Estimates, from a fitted model

For each compound: ML-estimated forbidden gap [eV]; ML-estimated linear thermal expansivity [10⁻⁶/K]
Rb1.8Cs0.2Hg2PdBr8 2.21 33.5
Na2ZnSnSe4 2.05 21.6
As2SnH14C5O2F4 4.23 26.4
Mn2.06Mg0.94O4 2.13 8.2
Tl2P4Co3O14 3.61 12.9
PbBrCl 3.99 27.4
SrAg2GeSe4 1.38 15.5
Li4Mg(SiTe3)2 2.13 19.0